Properties predicted by machine learning for real and hypothetical materials (not simulated directly):

a-Mg-In-O (cation ratio Mg:In = 53:47) | ML-r2SCAN+rVV10 (remark: a learned potential made the glass) | E: 118 GPa